Surrogate-model predictions (not calculations)

Crystal; Symmetry; Case; Method; Remark; Result
Mg6Cr2NiF18; P3m1; -; ML-r2SCAN+U+rVV10; -; electron band mass 20.5 m_0
SnSb2Te4; R3m; -; ML-r2SCAN+rVV10; without LO-TO splitting; ω_max(Γ) 166 cm⁻¹
AlC6As; P6_3mc; Al self-interstitial; ML-r2SCAN with HSE06 band edges; further charges may be stable; (0/+) level relative to the valence band maximum 2.37 eV
Zr20PbBi11; Amm2; -; ML-r²SCAN; -; plasma frequency ωp 2.08 eV
P2Te3O11; P21/c; (10-1) surface, from the bulk band edges; ML-HSE06; -; IP 7.89 eV
Pb2TiO5; Aea2; -; ML-r2SCAN+rVV10; -; estimated Eg 1.23 eV
amorphous Ti56Zr44 oxynitride with 5% N; -; -; ML-r²SCAN; a learned potential made the glass; εs 28.0
AgAsS3; Pnma; -; ML-r2SCAN+rVV10; -; effective mass of a hole (m*h) 1.37 m_0
Cu (111)/monolayer PbI2 junction; -; -; ML-r2SCAN+rVV10 with HSE06 band edges; this method failed a lab check; n-type barrier height -0.14 eV
potassium metaphosphate; R-3; -; ML-r²SCAN; -; average lattice thermal conductivity κL at 300 K without isotope scattering (Boltzmann transport equation, r2SCAN) 3.4 W/mK
InSbS4; P6_122; -; ML-HSE06; -; estimated Eg 1.41 eV
sodium metathioborate; R-3c; -; ML-r²SCAN; -; static k value 8.3